Estimated by a model fitted to DFT

We ran surrogate r2SCAN on vacancy-mediated Br diffusion in HfO2 (Pca21) (polar orthorhombic, on O's site, paired with a vacancy of O, charge +1) and found that its energy barrier for diffusion (excluding formation) is 3.21 eV. When Be atom at an interstitial site, q = +2 in ZrO2 (tetragonal) is calculated with surrogate r2SCAN, the energy barrier for diffusion (excluding formation) is 1.16 eV.